In place of calculations or measurements, all entries below give a machine-learned model's estimate of what the named method would yield. Some random noise has been added.

Modelling an interface holding H at 12.7 atoms per nm² between nickel(111) and N-ended ditantalum nitride (11-21) (remark: this method has passed no lab check, and failed one on pairs that react) with estimated r²SCAN+rVV10, one finds that the relaxed work of separation (cost per unit area of detaching the film, with the impurity on the more favourable face) is 1.8 J/m^2.
With estimated r²SCAN+rVV10, the relaxed work of adhesion for a layer of ruthenium(0001) on a substrate of ε-TaN-type tantalum nitride (11-20) with C at a dose of 8.6e14 cm^-2 sandwiched between them (remark: this method has passed no lab check, and failed one on pairs that react) is about 3.0 J/m^2.
The estimated r²SCAN+rVV10 functional places the relaxed separation work (lower of the values for leaving the impurity on the film or on the substrate) for a film of CuAu(101) on tantalum carbide (001) with 5.0 atoms/nm² of Zr at the interface (remark: this method has passed no lab check, and failed one on pairs that react) at about 2.9 J/m^2.
Within estimated r2SCAN meta-GGA, the relaxed work of separation (impurity left on the energetically preferred surface) for chromium(110) on Pb-ended lead titanate (100) with 13.3 O atoms per square nanometre trapped beneath the film (remark: not checked against measurements) comes to 0.5 J/m^2.
Using estimated r2SCAN meta-GGA, we find that the relaxed separation work for the vanadium(110)/pentatitanium trisilicide (10-10) boundary decorated with a sheet density of 5.3e14 H atoms per cm² (remark: not checked against measurements) is about 4.1 J/m^2.
This section concerns the Al3Sc(111)/4H-type silicon carbide (11-20) interface with N impurities at 5.6e14 cm⁻² (remark: this method failed its lab check), whose interfacial work of separation in estimated r²SCAN+rVV10 is 3.2 J/m^2.
Within the estimated r2SCAN meta-GGA approximation, the interfacial work of separation for cobalt(0001) bonded to rock salt-type tantalum nitride (110) with a sheet density of 1.1e15 O atoms per cm² in between (remark: not checked against measurements) takes the value 0.7 J/m^2.
Evaluating the work of separation (relaxed separated slabs minus the joined interface, per unit area, with the impurity on its preferred side) for magnesium gallate (001) coated with nickel(001), with F at an areal density of 13.0 nm^-2 at the boundary (remark: this method failed a lab check: a work of adhesion's change between two substrates) with estimated r²SCAN+rVV10 gives 0.4 J/m^2.
The estimated r²SCAN+rVV10 functional places the relaxed adhesion energy (work per area to split the interface, minimized over which surface keeps the impurity) for Ta-ended ditantalum boride (001) covered first with C at an areal density of 9.0 nm^-2 and then with yttrium(0001) (remark: this method has passed no lab check, and failed one on pairs that react) at about 4.19 J/m^2.
If estimated r2SCAN meta-GGA is used for titanium nitride (001) bonded to B-ended magnesium diboride (0001) with H at a dose of 4.1e14 cm^-2 in between (remark: not checked against measurements), the resulting interfacial work of separation (both surfaces relaxed, impurity retained by the one that binds it more strongly) is 1.6 J/m^2.
